Machine-learning estimates for possibly hypothetical materials

Within ML-DFT (r2SCAN), glassy (Ta$_{2}$O$_{5}$)$_{0.396}$(TeO$_{2}$)$_{0.561}$(Ga$_{2}$O$_{3}$)$_{0.043}$ (remark: a learned potential made the glass) is found to have an ε(0) of 19. amorphous Zn45Al35Sn20 oxide was studied in ML-DFT (r2SCAN) (remark: a learned potential made the glass), where its ε(0) equals 12. Within ML-DFT (r2SCAN), amorphous ZrO2–WO3 (96 mol% ZrO2, 4 mol% WO3) (remark: a learned potential made the glass) is found to have an ε(0) of 24. glassy Si$_{41}$Sb$_{26}$Te$_{9}$Se$_{24}$ was studied in ML-DFT (r2SCAN) (remark: a learned potential made the glass), where its ε(0) equals 16. glassy Ge$_{10}$Te$_{15}$S$_{75}$ was studied in ML-DFT (r2SCAN) (remark: a learned potential made the glass), where its ε(0) equals 8. Within ML-DFT (r2SCAN), amorphous Hf95Nb5 oxynitride with 14% N (remark: a learned potential made the glass) is found to have an ε(0) of 21. Within ML-DFT (r2SCAN), glassy (SiO$_{2}$)$_{0.824}$(La$_{2}$O$_{3}$)$_{0.118}$(B$_{2}$O$_{3}$)$_{0.059}$ (remark: a learned potential made the glass) is found to have an ε(0) of 7.1. amorphous Sn83Zn17 oxide was studied in ML-DFT (r2SCAN) (remark: a learned potential made the glass), where its ε(0) equals 15. glassy (SnO$_{2}$)$_{0.72}$(WO$_{3}$)$_{0.17}$(MgO)$_{0.11}$ was studied in ML-DFT (r2SCAN) (remark: a learned potential made the glass), where its ε(0) equals 14. glassy Si$_{7}$As$_{93}$ was studied in ML-DFT (r2SCAN) (remark: a learned potential made the glass), where its ε(0) equals 14. glassy (Al$_{2}$O$_{3}$)$_{0.302}$(In$_{2}$O$_{3}$)$_{0.25}$(Ga$_{2}$O$_{3}$)$_{0.172}$(SiO$_{2}$)$_{0.276}$ was studied in ML-DFT (r2SCAN) (remark: a learned potential made the glass), where its ε(0) equals 10. Within ML-DFT (r2SCAN), glassy (GeO$_{2}$)$_{0.497}$(In$_{2}$O$_{3}$)$_{0.242}$(SiO$_{2}$)$_{0.261}$ (remark: a learned potential made the glass) is found to have an ε(0) of 10.